Estimated by a model fitted to DFT

When Cmcm TiSi2(010) on Cmcm Pd3Te2(010) is calculated with ML-predicted r2SCAN+rVV10, the work of separation per unit area is 3 J/m².
When HfIr3 (100) [Pm-3m] with a Ni3S2 (01-12) [R32] overlayer is calculated with ML-predicted r2SCAN+rVV10, the work of separation per unit area is 3.6 J/m².
We ran ML-predicted r2SCAN+rVV10 on Sc5Si3 (10-10) [P6_3/mcm] with a HfN (100) [Fm-3m] overlayer and found that its work of separation per unit area is 2.42 J/m².
When CoB (110) [Pnma] with an YPd3 (110) [Pm-3m] overlayer is calculated with ML-predicted r2SCAN+rVV10, the work of separation per unit area is 4.16 J/m².
We ran ML-predicted r2SCAN+rVV10 on LiPd (10-10) [P-6m2] with a NbTe4 (110) [P4/mcc] overlayer and found that its work of separation per unit area is 1.58 J/m².
We ran ML-predicted r2SCAN+rVV10 on Nb5Si3 (110) [I4/mcm] with an YSi2 (11-20) [P6/mmm] overlayer and found that its work of separation per unit area is 3.34 J/m².
When ZrSe2 (0001) [P-3m1] with a FePd (001) [P4/mmm] overlayer is calculated with ML-predicted r2SCAN+rVV10 (remark: this method failed a lab check: work of separation), the work of separation per unit area is 1.69 J/m².
When Im-3m Mo(100) on Fm-3m Mg2Sn(110) is calculated with ML-predicted r2SCAN+rVV10 (remark: this method failed a lab check: work of separation), the work of separation per unit area is 2.76 J/m².